Surrogate-model predictions

Task: estimate the surrogate hybrid DFT (HSE06) result for the tantalum–nickel complex (Ta_Hf–Ni_i) in monoclinic HfO2 (remark: shallow levels aren't counted).
Answer: trap level Et − Ev (-/2-) 5.49 eV